ML-r2SCAN gives orthorhombic Mg$_{10}$Ga$_{3}$AgIr$_{2}$Au$_{4}$ (space group #71) a Poisson's coefficient ν of 0.313.
ML-r2SCAN predicts that MnAu3B2 (space group C2/m) has a Poisson's coefficient ν of 0.377.